Estimates for ideal, clean interfaces

At the ML-estimated r2SCAN+rVV10 level, the VP(10-10)/Sr3Ti2O7(001) interface (remark: this method failed a lab check: work of separation) shows a work of separation of 0.45 J/m².
At the ML-estimated r2SCAN+rVV10 level, the ZrTe(10-10)/Ru5Si3(100) interface shows a work of separation of 2.04 J/m².
According to ML-estimated r2SCAN+rVV10, the YPt3(110)/NiAl(110) interface has a work of separation of 4.39 J/m².
According to ML-estimated r2SCAN+rVV10, P63/mmc Ti2AlC(0001) on P-3m1 Pr2O2S(0001) (remark: this method failed a lab check: work of separation) has a work of separation of 2.13 J/m².
According to ML-estimated r2SCAN+rVV10, the Ag2F(01-11)/ScAl3(110) interface has a work of separation of 2.7 J/m².
According to ML-estimated r2SCAN+rVV10, the Mg(10-10)/NiSi(001) interface has a work of separation of 2.3 J/m².
At the ML-estimated r2SCAN+rVV10 level, the Si3Ge(112) [diamond structure (110)]/Ge(110) interface shows a work of separation of 2.95 J/m².
According to ML-estimated r2SCAN+rVV10, the ZrRu(100)/Sr3SiO(010) interface (remark: this method failed a lab check: work of separation) has a work of separation of 1.54 J/m².
At the ML-estimated r2SCAN+rVV10 level, P6/mmm NbAu2(11-20) on P63/mmc Be(0001) shows a work of separation of 3.76 J/m².
According to ML-estimated r2SCAN+rVV10, Fm-3m VH2(111) on I4/mmm In(101) has a work of separation of 1.1 J/m².
At the ML-estimated r2SCAN+rVV10 level, I-4 Cu2ZnSnS4(001) on P-31m BaSb2O6(10-12) shows a work of separation of 1.12 J/m².
At the ML-estimated r2SCAN+rVV10 level, the NbSb2(20-1)/ZrW2(110) interface shows a work of separation of 3.33 J/m².
According to ML-estimated r2SCAN+rVV10, I4/mmm Y2BiO2(103) on Im-3m Li(110) has a work of separation of 1.21 J/m².
At the ML-estimated r2SCAN+rVV10 level, Fm-3m Cs2SnCl6(100) on Pca21 ZrO2(100) shows a work of separation of 0.29 J/m².
At the ML-estimated r2SCAN+rVV10 level, the Li(100)/BaS3(001) interface (remark: this method failed a lab check: work of separation) shows a work of separation of 3.12 J/m².
According to ML-estimated r2SCAN+rVV10, the Zr(10-11)/CdGeAs2(100) interface (remark: this method failed a lab check: work of separation) has a work of separation of 3.03 J/m².
According to ML-estimated r2SCAN+rVV10, the Cu(100)/SrNbO3(010) interface has a work of separation of 1.71 J/m².
At the ML-estimated r2SCAN+rVV10 level, a film of Zr(0001) on LaOBr(001) (remark: this method failed a lab check: a work of adhesion's change between two substrates) shows a work of separation of 0.8 J/m².
According to ML-estimated r2SCAN+rVV10, the CrB(010)/ZrPtGe(001) interface has a work of separation of 4.35 J/m².
According to ML-estimated r2SCAN+rVV10, the GaP(111)A/ZrMo2O8(20-1) interface has a work of separation of 1.07 J/m².
At the ML-estimated r2SCAN+rVV10 level, the ScPt(110)/Rb2S(110) interface (remark: this method failed a lab check: work of separation) shows a work of separation of 0.88 J/m².
According to ML-estimated r2SCAN+rVV10, P63/mmc Pt2Si3(0001) on P-3m1 ZrTe2(0001) has a work of separation of 1.05 J/m².
According to ML-estimated r2SCAN+rVV10, the YH2(111)/ZrRu(100) interface has a work of separation of 3.34 J/m².
At the ML-estimated r2SCAN+rVV10 level, the ZrSi2(010)/CaF2(110) interface (remark: this method failed a lab check: work of separation) shows a work of separation of 1.34 J/m².
At the ML-estimated r2SCAN+rVV10 level, the TaAs(001)/Ta(110) interface shows a work of separation of 5.19 J/m².
At the ML-estimated r2SCAN+rVV10 level, Y(0001) on LaPO4(001) (monazite structure) (remark: this method failed a lab check: a work of adhesion's change between two substrates) shows a work of separation of 1.42 J/m².
At the ML-estimated r2SCAN+rVV10 level, the TaGe2(0001)/Ni3P(101) interface shows a work of separation of 3.25 J/m².
At the ML-estimated r2SCAN+rVV10 level, the SrTiO3(110)/BiFeO3(11-20) interface shows a work of separation of 2.97 J/m².
At the ML-estimated r2SCAN+rVV10 level, Fm-3m Co2MnGe(100) on P42/mnm IrO2(110) shows a work of separation of 3.51 J/m².
According to ML-estimated r2SCAN+rVV10, the La4Ti3O12(01-12)/InPS4(100) interface has a work of separation of 0.41 J/m².
At the ML-estimated r2SCAN+rVV10 level, the Zr5Al3C(0001)/LuPd(111) interface shows a work of separation of 3.79 J/m².
According to ML-estimated r2SCAN+rVV10, Fm-3m TiN(100) on R-3m KPrTe2(10-14) (remark: this method failed a lab check: work of separation) has a work of separation of 0.55 J/m².